A fitted model's guesses for real and hypothetical materials:

ML-r2SCAN+rVV10 gives the (001) facet of Li2Rb2Se4Ti (P4_2/mcm, tetragonal) an ionization energy of 3.44 eV.
ML-HSE06+D3 gives LaAuSe2 (Pbcm) a ΔE_f of -1.45 eV atom⁻¹.